# Learned estimates of DFT results for real and hypothetical materials (not simulated directly)

Calculations on Sc(0001) on C-ended MoC(0001) (tungsten carbide structure) with ML-r2SCAN+rVV10 (remark: this method failed a lab check) yield an interfacial cleavage energy of 6.27 J m-2.

With ML-r2SCAN+rVV10, we obtain for a film of Ni(111) on Sc2Si2O7(111) (remark: this method failed a lab check) an interfacial cleavage energy of 1.10 J m-2.

With ML-r2SCAN+rVV10, we obtain for a film of Fe(110) on YF3(010) (remark: this method failed a lab check) an interfacial cleavage energy of 0.56 J m-2.

Calculations on a film of Re(0001) on NaCl(001) with ML-r2SCAN+rVV10 (remark: this method failed a lab check) yield an interfacial cleavage energy of 0.44 J m-2.

Calculations on a film of Bi(0001) on C-terminated WC(0001) with ML-r2SCAN+rVV10 (remark: this method failed a lab check) yield an interfacial cleavage energy of 1.60 J m-2.

Calculations on a film of Cd(0001) on NbC(001) with ML-r2SCAN+rVV10 (remark: this method failed a lab check) yield an interfacial cleavage energy of 1.09 J m-2.

Calculations on a film of Al(111) on TiSi-terminated Ti5Si3(10−11) with ML-r2SCAN+rVV10 (remark: this method failed a lab check) yield an interfacial cleavage energy of 2.63 J m-2.

With ML-r2SCAN+rVV10, we obtain for Hf(0001) on Y2Si2O7(111) (thortveitite structure) (remark: this method failed a lab check) an interfacial cleavage energy of 1.80 J m-2.